Machine-learning estimates, not calculations

| formula | functional | W<sub>sep</sub> [J/m²] |
|---|---|---|
| MgF<sub>2</sub>(101) [P4<sub>2</sub>/mnm] grown on AlTaO<sub>4</sub>(001) [Pbcn] | surrogate r²SCAN+rVV10 | 2.2 |